Among its properties, Nb₄GeSe₄ has an ML-estimated heat conductivity of 2.40 W/(m K).

Among its properties, N₃BAs₂ has an ML-estimated heat conductivity of 23.7 W/(m K).

Among its properties, CrBr [F4̄3m] has an ML-estimated heat conductivity of 1.62 W/(m K).

Among its properties, In₄Si₅O₁₆ has an ML-estimated heat conductivity of 4.20 W/(m K).

Among its properties, SrGeAs₂O₈ [C2/c] has an ML-estimated heat conductivity of 3.00 W/(m K).

Among its properties, SrCdCO₄ has an ML-estimated heat conductivity of 0.54 W/(m K).

Among its properties, LaTaO has an ML-estimated heat conductivity of 14.3 W/(m K).

Among its properties, Ga₃SbO₃ has an ML-estimated heat conductivity of 2.13 W/(m K).